Machine-learning estimates, not calculations

Crystal & Symmetry & System & Method & Result \\
\hline
indium sesquioxide (In$_2$O$_3$) & No. 206 & interstitial Si (Si$_\text{i}$) diffusion, bixbyite, neutral & ML-HSE06 & migration barrier 1.58 eV \\
3C-SiC & F-43m & Sc on C's site next to Ta on Si's site & estimated HSE06 & binding energy for (Sc$_\text{C}$-Ta$_\text{Si}$)$^{+}$ formed from Sc$_\text{C}^{0}$ + Ta$_\text{Si}^{+}$ (isolated defects minus complex) 0.83 eV \\